ML-r²SCAN+rVV10 gives Rb2NaYBr6 (P21/c) a mean electron mass of 5.4 electron masses.